Estimates for ideal, clean interfaces

Within ML-r2SCAN+rVV10, P63/mmc Zr3Al3C5(0001) on P4/mmm PdHg(101) is found to have a work of separation W_sep of 2.7 J m-2.
a tetragonal TaTe4(100)/orthorhombic SrCaSi(100) junction was studied in ML-r2SCAN+rVV10 (remark: this method failed a lab check: work of separation), where its work of separation W_sep equals 1.55 J m-2.
Sr(111) on TaN-ended TaN(10−11) (tungsten carbide structure) was studied in ML-r2SCAN+rVV10 (remark: this method has passed no lab check, and failed one on pairs that react), where its work of separation W_sep equals 2.2 J m-2.
Within ML-r2SCAN+rVV10, an orthorhombic ScSi(111)/rhombohedral RbSmO2(10-14) junction (remark: this method failed a lab check: work of separation) is found to have a work of separation W_sep of 0.92 J m-2.